# ML estimates for real and hypothetical materials (not first-principles results)

| Compound | Symmetry | System | Theory | Surface formation energy [J/m2] |
|---|---|---|---|---|
| Ag₄SbSe₄ | C2/m, monoclinic | (1 1 0)-oriented surface | ML-r2SCAN+D4 | 0.3 |
| Ga2SeS2 | Imm2 | (100) surface | ML-r2SCAN+rVV10 | 0.6 |
| VNb₃ | P4/mmm, tetragonal | (1 1 0)-oriented surface | ML-r2SCAN | 2.2 |
| Sc₃Ge₅ | P6̄2m, hexagonal | (112̄1)-oriented surface | ML-r2SCAN | 0.9 |